Neural-network predictions for materials that may not exist (not calculations).

Formula & Symmetry & System & Functional & Result \\
\hline
hexagonal Au3Sn & P6_3/mmc, #194 & Au_Sn + Sn_Au antisite pair, charge: 0 & ML-DFT-r2SCAN & close anti-site pair energy 0.66 eV \\
TiIn2Cu & I4/mmm & (112) surface & ML-DFT-r2SCAN & work function Φ 4.25 eV \\